These calculated values have been blurred a little, so none is exact.

At the approximate r2SCAN+rVV10 with HSE06 band edges level, the hole barrier from the lower sheet into the upper for a MoSe2/HfNCl van der Waals heterostructure (remark: this method failed a lab check: barrier for holes) is about -1.8 eV.
For the hole barrier from the lower sheet into the upper of a BiOCl/SnS van der Waals heterostructure (remark: this method failed a lab check: barrier for holes), approximate r2SCAN+rVV10 with HSE06 band edges yields 3.2 eV.
The entry for HfSe2 on MoSi2N4 (remark: this method failed a lab check: barrier for holes) records the approximate r2SCAN+rVV10 with HSE06 band edges hole barrier from the lower sheet into the upper as about -0.01 eV.
The short answer is that the approximate r2SCAN+rVV10 with HSE06 band edges hole barrier from the lower sheet into the upper for a MoSSe/ZrS2 van der Waals heterostructure (remark: this method failed a lab check: barrier for holes) is about -1.57 eV.
Our approximate r2SCAN+rVV10 with HSE06 band edges estimate of the hole barrier from the lower sheet into the upper for a MoTeSe/MoSSe van der Waals heterostructure (remark: this method failed a lab check: barrier for holes) is about -0.23 eV.
The short answer is that the approximate r2SCAN+rVV10 with HSE06 band edges hole barrier from the lower sheet into the upper for a SnO/GaS van der Waals heterostructure (remark: this method failed a lab check: barrier for holes) is -0.43 eV.
As for a PbI2/SiH van der Waals heterostructure (remark: this method failed a lab check: barrier for holes), the hole barrier from the lower sheet into the upper with approximate r2SCAN+rVV10 with HSE06 band edges comes out at about 1.00 eV.
Applied to a MoTe2/SnSe van der Waals heterostructure (remark: this method failed a lab check: barrier for holes), approximate r2SCAN+rVV10 with HSE06 band edges gives the hole barrier from the lower sheet into the upper as about 0.51 eV.
The hole barrier from the lower sheet into the upper for a PtTeSe/MoSTe van der Waals heterostructure (remark: unreliable, as it has next to no gap; this method failed a lab check: barrier for holes), according to approximate r2SCAN+rVV10 with HSE06 band edges, is 0.77 eV.
In this work, the hole barrier from the lower sheet into the upper for a WSeS/PtSTe van der Waals heterostructure (remark: this method failed a lab check: barrier for holes) at the approximate r2SCAN+rVV10 with HSE06 band edges level is about 0.5 eV.
Based on approximate r2SCAN+rVV10 with HSE06 band edges, the hole barrier from the lower sheet into the upper for LaOI on PtSe2 (remark: this method failed a lab check: barrier for holes) is estimated at about 1.1 eV.
Applied to a HfSeS/MoSe2 van der Waals heterostructure (remark: this method failed a lab check: barrier for holes), approximate r2SCAN+rVV10 with HSE06 band edges gives the hole barrier from the lower sheet into the upper as 0.57 eV.
With the approximate r2SCAN+rVV10 with HSE06 band edges functional, the hole barrier from the lower sheet into the upper for a LaOBr/In2Se3-tet van der Waals heterostructure (remark: this method failed a lab check: barrier for holes) works out to 2.08 eV.
Approximate r2SCAN+rVV10 with HSE06 band edges hole barrier from the lower sheet into the upper for a MoSe2/HfNCl van der Waals heterostructure (remark: this method failed a lab check: barrier for holes): about -2.09 eV.
Density functional theory with approximate r2SCAN+rVV10 with HSE06 band edges puts the hole barrier from the lower sheet into the upper for a ZrSeS/Mo0.25W0.75Te2 van der Waals heterostructure (remark: unreliable, as it has next to no gap; this method failed a lab check: barrier for holes) at 1.3 eV.
As for a GeI2/PtSe2 van der Waals heterostructure (remark: this method failed a lab check: barrier for holes), the hole barrier from the lower sheet into the upper with approximate r2SCAN+rVV10 with HSE06 band edges comes out at about 1.05 eV.
Evaluating the hole barrier from the lower sheet into the upper for Bi2Te2S on PtO2 (remark: this method failed a lab check: barrier for holes) with approximate r2SCAN+rVV10 with HSE06 band edges gives about -2.47 eV.
In the approximate r2SCAN+rVV10 with HSE06 band edges description of a SnS2/SbI3 van der Waals heterostructure (remark: this method failed a lab check: barrier for holes), the hole barrier from the lower sheet into the upper is about 1.0 eV.
